Please note that all values here are machine-learned estimates of the indicated method's results, not actual calculations or measurements. Some random noise has been added.

For a defect pair in monolayer MoS2 with an extra Cr atom on the monolayer next to a single Zr adatom, we find the ML-HSE06 pair binding energy (energy of the isolated neutral defects minus that of the neutral pair) to be 2.90 eV.
The ML-HSE06 number for the defect-pair binding energy (all species neutral, positive for attraction) of the first-neighbour pair formed by the La-on-Ga substitution and the Na interstitial in GaN (P63mc) is 0.8 eV.
Property: defect-pair binding energy; system: W at an interstitial site next to a single P atom replacing Ce in CeO2 (remark: all defects neutral); ML-HSE06 value: 3.83 eV.
Next is the nearest-neighbour configuration of a single S atom replacing Te and Hf at a site normally held by Zn in zinc-blende ZnTe, where ML-HSE06 puts the pair stabilization energy (energy saved by combining two neutral defects into a neutral complex) at 0.91 eV.
Next is a defect pair in rutile GeO2 with the vanadium interstitial next to the B-on-Ge substitution, where ML-HSE06 puts the binding energy (drop in energy from two distant neutral defects to one neutral pair) at 5.9 eV.
Within ML-HSE06, the binding energy (neutral pair relative to its separate neutral parts, positive if bound) for the nearest-neighbour pair of substitutional C on the Si site and the Al interstitial in HfSiO4 comes to 2.36 eV.
The ML-HSE06 value of the pair stabilization energy (energy saved by combining two neutral defects into a neutral complex) for a pair of adjacent defects in La2O3 comprising a single Ru atom replacing La and a single N interstitial is about 2.34 eV.
The ML-HSE06 value of the complex binding energy (sum of the two neutral formation energies minus that of the neutral pair) for the 1NN complex of one F atom in place of a host S atom with the F_i defect in zinc-blende ZnS is 4.35 eV.
In the ML-HSE06 description of H at a site normally held by O and the P-on-O substitution side by side in MgO, the neutral-state binding energy is 1.6 eV.
